Estimates for ideal, clean interfaces

I-43d Bi4Si3O12(110) on Pca21 HfO2(110) by ML-predicted r2SCAN+rVV10 => W_sep 1.75 J/m²
fcc Al (110) on B₂₇-TiB (001) by ML-predicted r2SCAN+rVV10 => W_sep 3.28 J/m²
trigonal Tm₂O₂S (0001) on trigonal CaMg₂N₂ (0001) by ML-predicted r2SCAN+rVV10 => W_sep 1.91 J/m²
tetragonal MoO₂ (100) on L10 MnPt (101) by ML-predicted r2SCAN+rVV10 => W_sep 1.77 J/m²
cubic LuMg (110) on cubic TaC (100) by ML-predicted r2SCAN+rVV10 => W_sep 2.78 J/m²
I41/amd Mo2N(001) on Pm-3m NbO(100) by ML-predicted r2SCAN+rVV10 => W_sep 4.88 J/m²
hexagonal Hf (101̄1) on orthorhombic LaOS (201) by ML-predicted r2SCAN+rVV10 (remark: this method failed a lab check: work of separation) => W_sep 2.99 J/m²
Pm-3m YbIn(111) on Pm-3m YAg(110) by ML-predicted r2SCAN+rVV10 => W_sep 2.06 J/m²
fcc Pt (111) on hexagonal Ni₃N (112̄1) by ML-predicted r2SCAN+rVV10 => W_sep 3.84 J/m²
rhombohedral Y₂C (0001) on A15 Nb₃Te (111) by ML-predicted r2SCAN+rVV10 => W_sep 2.3 J/m²
pyrite-type RuTe₂ (100) on tetragonal SnO₂ (110) by ML-predicted r2SCAN+rVV10 => W_sep 1.05 J/m²
trigonal Ni₂In₃ (0001) on rhombohedral As (0001) by ML-predicted r2SCAN+rVV10 => W_sep 0.69 J/m²